Output of a DFT surrogate for materials that may not exist:

compound  space group  functional  hole effective mass mh* [mₑ]
HgBeO2  I-42d  ML-r2SCAN+rVV10  1.84
lanthanum tantalum oxide LaTa3O9  P2_1/m  ML-DFT-r2SCAN  3.2
Zn2HfGeO6  P23  ML-DFT-r2SCAN  5.8
disodium chromate  Pnma  ML-DFT-r2SCAN  5.9
KMgCuNi4Se4S5  P212121  ML-DFT-r2SCAN  4.1
barium magnesium titanium sulfide Ba2MgTiS5  P-6  ML-DFT-r2SCAN  1.10
K5ClBr4  C2/m  ML-r2SCAN+rVV10  3.23
AsZrTiO6  Ima2  ML-r2SCAN+U  3.9